{"compound": "FeAl2", "space_group": "P6/mmm, #191", "system": "(10-11) facet", "method": "ML-RPBE", "RPBE ΔE_ads(*O) [eV]": -1.33}
{"compound": "Gd3MnB7", "space_group": "Cmcm, #63", "system": "(130) facet", "method": "ML-RPBE", "RPBE Ead(CO) [eV]": -2.03}
{"compound": "K3Bi2(PO4)3", "space_group": "C2/c, #15", "system": "(100) facet", "method": "ML-RPBE", "RPBE ΔE_ads(*C) [eV]": 4.80}
{"compound": "Mg3Sc2Ta2Si2", "space_group": "P2/m, #10", "system": "(001) facet", "method": "ML-RPBE", "RPBE ΔE_ads(*H) [eV]": -0.09}
{"compound": "Li2BaSnS4", "space_group": "Imm2, #44", "system": "(121) facet", "method": "ML-RPBE", "RPBE Ead(CO) [eV]": -0.17}
{"compound": "FeCo2Ni", "space_group": "R-3m, #166", "system": "(10-14) facet", "method": "ML-BEEF-vdW, on RPBE's structures", "CO adsorption energy (BEEF-vdW) [eV]": -1.48}
{"compound": "Sc4Ta2Mn6Cr3Cu3", "space_group": "Pmm2, #25", "system": "(012) facet", "method": "an ML model of the study of adsorption in HSE06+D4 (starting from r2SCAN's structures)", "energy of adsorption of hydrogen from D4-corrected HSE06 [eV]": -1.18}
{"compound": "Cr2Hf3", "space_group": "Cmcm", "system": "(131) surface", "method": "ML-RPBE", "RPBE ΔE_ads(*C) [eV]": 0.41}
{"compound": "Ti2CoB2", "space_group": "Cmmm, #65", "system": "(001) facet", "method": "an ML model of the study of adsorption in HSE06 (starting from r2SCAN's structures)", "E_ads(H) from HSE06 [eV]": -1.19}
{"compound": "ScNb4S8", "space_group": "P6_3/mmc, #194", "system": "(0001) facet", "method": "ML-r2SCAN", "r2SCAN-calculated adsorption energy E_ads for CO [eV]": -1.02}
{"compound": "Na2ScCrS4", "space_group": "P2/m, #10", "system": "(001) facet", "method": "an ML model of the study of adsorption in HSE06+D4 (starting from r2SCAN's structures)", "ΔE_ads(OH) at the HSE06-D4 level [eV]": 0.57}
{"compound": "Mg5In2Sn", "space_group": "Immm, #71", "system": "(100) facet", "method": "ML-r2SCAN", "energy of fluorine adsorption with the regularized-restored SCAN (r²SCAN) functional [eV]": -2.32}
{"compound": "spinel LiIr2O4", "system": "(111) facet", "method": "an ML model of the study of adsorption in HSE06 (starting from r2SCAN+rVV10's structures)", "E_ads(O) from HSE06 [eV]": 1.04}
{"compound": "Nb2WTe3S6", "space_group": "Pmc21", "system": "(100) surface", "method": "an ML model of the study of adsorption in HSE06+D4 (starting from r2SCAN's structures)", "energy of adsorption of hydrogen from D4-corrected HSE06 [eV]": -0.08}
{"compound": "TiPd2Zn", "space_group": "Fm-3m, #225", "system": "(110) facet", "method": "ML-RPBE", "RPBE ΔE_ads(*Cl) [eV]": -1.65}
{"compound": "Ti4Pt3Se6S8", "space_group": "P-3, #147", "system": "(0001) facet", "method": "ML-RPBE", "RPBE Ead(CH3) [eV]": 0.99}